We used a machine-learned model to estimate what the named method would give for every value below; these are not calculations or measurements. Some random noise has been added.

Q: What is the estimated HSE association energy (neutral pair from neutral constituents, positive if bound) for a complex of an interstitial B atom and an interstitial Mo atom (B_i–Mo_i) in Si (silicon)? A: 1.5 eV.
The work of separation (relaxed, with the impurity staying on whichever surface gives the lower energy) obtained with estimated r²SCAN for the Ti (0001)/TeO2 (101) (paratellurite type) junction incorporating 1 ML of Mn (remark: not checked against measurements) is about 3.42 J m⁻².
Estimated Eb (neutral pair from neutral constituents, positive if bound) for the fluorine–rhenium complex (Fᵢ–Re_Si) in Si (estimated HSE): 0.91 eV.
For Pd on Si's site next to interstitial S in diamond cubic Si (Fd-3m), estimated HSE gives the complex binding energy (neutral pair from neutral constituents, isolated defects minus complex) as 1.2 eV.
